# A fitted model's guesses for materials that may not exist (not first-principles results)

[ML-r2SCAN+rVV10] trigonal AgScSeS(0001) surface [P3m1], from the bulk band edges: valence band maximum below the vacuum level = 4.76 eV
[ML-r2SCAN with HSE06 band edges] sulvanite-type copper vanadium selenide, fluorine-for-selenium substitution (F_Se) (remark: further charges may be stable): trap level Et − Ev (+/0) = 0.50 eV
[ML-r2SCAN+rVV10] BeSe(110) (F4̄3m) with a CaZnF₄(101) (I4₁/a) overlayer (remark: this method failed a lab check): W_sep = 1.26 J m-2
[ML-r2SCAN+rVV10] SiO₂(101̄0) (P3₂21) with a Cu₃VSe₄(110) (P4̄3m) overlayer (remark: this method failed a lab check): W_sep = 1.19 J m-2
[ML-DFT-r2SCAN] rhombohedral TbDyO₃ [R3c]: isotopically pure average lattice thermal conductivity at 300 K (r2SCAN, BTE) = 11.0 W/(m·K)
[ML-r2SCAN+rVV10 with HSE06 band edges] I41/amd WB(001) on Fm-3m Na2Te(111) (remark: this method failed a lab check): n-SBH = 0.88 eV
[ML-r2SCAN+rVV10] BeO(101̄0) (P6₃mc) with a Cu(110) (Fm3̄m) overlayer, fit 3 (remark: this method failed a lab check): W_sep = 0.89 J m-2
[ML-DFT-r2SCAN] Cs4K2AgRh6OF25 [C2/m]: average electron effective mass = 20.3 mₑ
[ML-DFT-r2SCAN] melt-quenched amorphous Si₂₃.₈Al₁₂.₈O₅₆.₄N₇ (remark: a learned potential made the glass): predicted band gap Eg including band-tail states = 4.02 eV
[ML-HSE06+SOC] In₀.₂₅Ga₀.₇₅N–Al₀.₉₃₇₅Ga₀.₀₆₂₅N heterointerface, pseudomorphic on GaN(0001) (remark: this method failed a lab check): CBO (Al₀.₉₃₇₅Ga₀.₀₆₂₅N − In₀.₂₅Ga₀.₇₅N) = 1.72 eV
[ML-HSE06 on a learned potential's paths] triclinic AgBiCr₂O₈ [P1̄], bismuth vacancy migration, ion charge: 2, path: the easiest: migration energy = 2.00 eV
[ML-DFT-r2SCAN] Ba2LaNi2O4 [P-1]: bulk modulus K = 79 GPa
[an ML model of the study of adsorption in HSE06 (starting from r2SCAN's structures)] tetragonal Al₂AsP(112) surface [P4̄m2]: ΔE_ads(COOH) at the HSE06 level = -0.31 eV
[ML-DFT-r2SCAN] trigonal Y₃Ga₂SnRh₂ [P3̄]: plasma frequency = 3.14 eV
[ML-r2SCAN with hybrid band edges] GaN–a-Ga₀.₆V₀.₄O₁.₉ interface (remark: a learned potential made the glass; this method failed a lab check): electron injection barrier = 1.10 eV
[ML-r2SCAN+rVV10] As2LiSe4 [P-4m2]: predicted energy gap = 0.00 eV
[ML-r2SCAN+rVV10] BaZrO₃(110) (Pm3̄m) with a CsAu(110) (Pm3̄m) overlayer (remark: this method failed a lab check): W_sep = 0.77 J m-2
[ML-DFT-r2SCAN] rhombohedral ZrTi₇ [R3̄m]: ΔEf = 0.08 eV per atom
[ML-HSE06+SOC] AlAs₀.₇₅P₀.₂₅–AlAs heterointerface, pseudomorphic on ZnS(001) (remark: this method failed a lab check): VBO (AlAs₀.₇₅P₀.₂₅ − AlAs) = -0.15 eV
[ML-HSE06 with spin-orbit coupling where it matters] hexagonal BiTeCl (bismuth telluride chloride) [P6₃mc]: average electron effective mass = 0.256 mₑ
[ML-r2SCAN+rVV10] trigonal B₂AlSe₃ [P3̄m1]: predicted energy gap = 1.80 eV
[ML-DFT-HSE06] orthorhombic K₂ZnSnTe₂Se₂ [Fmm2]: ΔEf = -0.84 eV per atom
[ML-DFT-r2SCAN] Sc12Ni2As5Pb3 [P-62m]: ΔEf = -0.99 eV per atom
[ML-DFT-r2SCAN] fcc vanadium, Sb in dilute solid solution: solution enthalpy referenced to the pure solute element = -0.90 eV